This document contains no calculations or measurements, only machine-learned estimates of what each named method would give. Some random noise has been added.

For In(101) on Nb-terminated aluminium diboride-structured NbB$_2$(0001) with oxygen at an areal density of 6.7 nm^-2 where the two meet (remark: this method has passed no lab check, and failed one on pairs that react), the work of separation (relaxed separated slabs minus the joined interface, per unit area, with the impurity on its preferred side) at the estimated r2SCAN+rVV10 level of theory is about 1.44 J/m^2.
Our estimated r2SCAN+rVV10 estimate of the separation energy per unit area (after relaxation, impurity kept on the side that minimizes the energy) for the interface between Cr(110) and Ti-terminated Mn5Si3-structured Ti$_5$Si$_3$(0001) containing an amount of sulfur equivalent to 0.77 ML (remark: this method has passed no lab check, and failed one on pairs that react) is 2.0 J/m^2.
The short answer is that the estimated r2SCAN+rVV10 relaxed work of separation (impurity left on the energetically preferred surface) for a film of TiN(001) on B-terminated aluminium diboride-structured MgB$_2$(0001) with 2.0e14 atoms/cm² of phosphorus at the interface (remark: this method has passed no lab check, and failed one on pairs that react) is 1.53 J/m^2.
The estimated r2SCAN+rVV10 work of separation after relaxation for the In(101)/HfO$_2$(101) (tetragonal zirconia type) interface with oxygen at an areal density of 3.6 nm^-2 (remark: this method failed a lab check: a work of adhesion's change between two substrates) is 1.2 J/m^2.
For the Ir(111)/V-terminated aluminium diboride-structured VB$_2$(0001) boundary decorated with 5.6e14 hydrogen atoms per square centimetre (remark: not checked against measurements), the relaxed work of separation (impurity left on the energetically preferred surface) expected from estimated r²SCAN is about 4.4 J/m^2.
With the estimated r²SCAN functional, the work of separation after relaxation for Mo(110)/ZrO$_2$(210) (polar orthorhombic hafnia type) with 1.4e15 aluminum atoms per square centimetre between film and substrate (remark: not checked against measurements) works out to 1.1 J/m^2.
At the estimated r²SCAN level, the relaxed interfacial work of separation for the Pt$_3$Sn(111)/V-terminated aluminium diboride-structured VB$_2$(0001) junction incorporating sulfur at 0.38 monolayer coverage (remark: not checked against measurements) is 1.22 J/m^2.
The predicted separation energy per unit area (after relaxation, impurity kept on the side that minimizes the energy) for CuZn(110) on rhombohedral MoB2-structured MoB$_2$(01-12) with a sheet density of 4.6e14 oxygen atoms per cm² where the two meet (remark: this method has passed no lab check, and failed one on pairs that react), using estimated r2SCAN+rVV10, is 2.05 J/m^2.
Result for Ru(0001) on BaO-terminated cubic perovskite-structured BaZrO$_3$(001) with an amount of nitrogen equivalent to 0.59 ML trapped beneath the film (remark: this method failed a lab check: a work of adhesion's change between two substrates), estimated r2SCAN+rVV10 level, work of separation (relaxed, with the impurity staying on whichever surface gives the lower energy): about 0.9 J/m^2.
Turning to a layer of Cu(001) on a substrate of TiSi-terminated Mn5Si3-structured Ti$_5$Si$_3$(10-11) with carbon at a dose of 2.5e14 cm^-2 sandwiched between them (remark: not checked against measurements), the estimated r²SCAN relaxed separation energy per unit area amounts to 2.5 J/m^2.
